1. C14H8N5O3PS (space group P-1): ML-r2SCAN+rVV10 hole mass 8.0 m_e
2. ordered Ga0.75Al0.25N (space group Cm), Bi replacing Ga: ML-DD-RSH-CAM (remark: further charges may be stable) transition level above valence band (+1/0) 2.14 eV